Task: estimate the ML-r2SCAN+rVV10 with HSE06 band edges result for I4/mmm Nd$_2$O$_2$Te(103)/Fd-3m Si(100) (remark: 4f levels left out).
Answer: barrier height for holes going from Nd$_2$O$_2$Te to Si -0.86 eV

Task: estimate the ML-r2SCAN+rVV10 with HSE06 band edges result for Pnma Ca$_3$SiO(110)/Pnma CaZrO$_3$(010).
Answer: barrier height for holes going from Ca$_3$SiO to CaZrO$_3$ 4.95 eV

Task: estimate the ML-r2SCAN+rVV10 with HSE06 band edges result for Fm-3m ZrO$_2$(111)/Fm-3m NiO(100).
Answer: barrier height for holes going from ZrO$_2$ to NiO -1.36 eV

Task: estimate the ML-r2SCAN+rVV10 with HSE06 band edges result for F-43m CuBr(110)/Cmcm Ga$_2$ZrO$_5$(010).
Answer: barrier height for holes going from CuBr to Ga$_2$ZrO$_5$ 3.02 eV

Q: What does ML-r2SCAN+rVV10 with HSE06 band edges give for I4mm BaSrTi$_2$O$_6$(110) [perovskite (100)]/P-3m1 CaMg$_2$As$_2$(0001)?
A: The barrier height for holes going from BaSrTi$_2$O$_6$ to CaMg$_2$As$_2$ is -3.11 eV.

Q: What does ML-r2SCAN+rVV10 with HSE06 band edges give for Fm-3m Cs2PtCl6(110) on R-3m SrCN2(01-12)?
A: The barrier height for holes going from Cs$_2$PtCl$_6$ to SrCN$_2$ is -2.13 eV.

Q: What does ML-r2SCAN+rVV10 with HSE06 band edges give for P4$_1$2$_1$2 TeO$_2$(110)/P2$_1$/m HfS$_3$(001), fit 2?
A: The barrier height for holes going from TeO$_2$ to HfS$_3$ is 0.48 eV.

Q: What does ML-r2SCAN+rVV10 with HSE06 band edges give for Pm-3m Ca$_3$PN(110)/I-42d CuAlSe$_2$(101)?
A: The barrier height for holes going from Ca$_3$PN to CuAlSe$_2$ is 1.63 eV.

Task: estimate the ML-r2SCAN+rVV10 with HSE06 band edges result for Pnma SrGd$_2$O$_4$(001)/I-42d CuInSe$_2$(101) (remark: 4f levels left out).
Answer: barrier height for holes going from SrGd$_2$O$_4$ to CuInSe$_2$ -1.78 eV

Task: estimate the ML-r2SCAN+rVV10 with HSE06 band edges result for Pnma GdScO3(001) on P4/nmm LaSF(001), fit 2 (remark: 4f levels left out).
Answer: barrier height for holes going from GdScO$_3$ to LaSF -0.74 eV

Task: estimate the ML-r2SCAN+rVV10 with HSE06 band edges result for P41212 TeO2(110) on P4/nmm LaOF(101).
Answer: barrier height for holes going from TeO$_2$ to LaOF 0.40 eV

Q: What does ML-r2SCAN+rVV10 with HSE06 band edges give for P6$_3$/mmc WS$_2$(0001)/Pnma GeS(001), fit 2?
A: The barrier height for holes going from WS$_2$ to GeS is -0.30 eV.